Compound	Space group	Functional	Bulk elastic modulus [GPa]
In₆Al₆CN₂	P3̄m1, #164	ML-r²SCAN	77
Hf3Mn2Au	P4/mmm	ML-r²SCAN	118
Ge₂PdFe	P6₃/mmc, #194	ML-r²SCAN	117
La₃N₂H₃	R3̄m, #166	ML-r²SCAN	84